A fitted model's guesses:

When Rb2TiW3O12 (space group R-3m) is calculated with ML-r2SCAN shifted to the HSE06 gap, the maximum theoretical PV efficiency for a 0.5-micrometer-thick absorber (direct absorption only) is 0 %.

When Pb3HgAg6Sr2F24 (space group Pc) is calculated with ML-r2SCAN shifted to the HSE06 gap, the maximum theoretical PV efficiency for a 0.5-micrometer-thick absorber (direct absorption only) is 19 %.

When LiRb2AsI6 (space group R3) is calculated with ML-r2SCAN shifted to the HSE06 gap + SOC, the maximum theoretical PV efficiency for a 0.5-micrometer-thick absorber (direct absorption only) is 12 %.

When Ca2Ba2P2Se (space group C2221) is calculated with ML-r2SCAN+rVV10 shifted to the HSE06 gap, the maximum theoretical PV efficiency for a 0.5-micrometer-thick absorber (direct absorption only) is 23 %.

When YCa2B5O11 (space group Pna21) is calculated with ML-r2SCAN shifted to the HSE06 gap, the maximum theoretical PV efficiency for a 0.5-micrometer-thick absorber (direct absorption only) is 0 %.

When AlTlSiO4 (space group Pnma) is calculated with ML-r2SCAN shifted to the HSE06 gap, the maximum theoretical PV efficiency for a 0.5-micrometer-thick absorber (direct absorption only) is 0 %.

We ran ML-r2SCAN shifted to the HSE06 gap on BaSrCaMoO6 (space group Cm) and found that its maximum theoretical PV efficiency for a 0.5-micrometer-thick absorber (direct absorption only) is 0 %.

When CoTl2GeO6 (space group R3) is calculated with ML-r2SCAN+U shifted to the HSE06 gap, the maximum theoretical PV efficiency for a 0.5-micrometer-thick absorber (direct absorption only) is 16 %.

We ran ML-r2SCAN shifted to the HSE06 gap on Np2BaK2O7 (space group I4/mmm) and found that its maximum theoretical PV efficiency for a 0.5-micrometer-thick absorber (direct absorption only) is 2 %.

We ran ML-r2SCAN+rVV10 shifted to the HSE06 gap on AgLi2Sb (space group F-43m) and found that its maximum theoretical PV efficiency for a 0.5-micrometer-thick absorber (direct absorption only) is 22 %.

When SnBa3S5 (space group I4/mcm) is calculated with ML-r2SCAN+rVV10 shifted to the HSE06 gap, the maximum theoretical PV efficiency for a 0.5-micrometer-thick absorber (direct absorption only) is 6 %.

When MoO5Sc (space group Cc) is calculated with ML-r2SCAN+U shifted to the HSE06 gap, the maximum theoretical PV efficiency for a 0.5-micrometer-thick absorber (direct absorption only) is 1 %.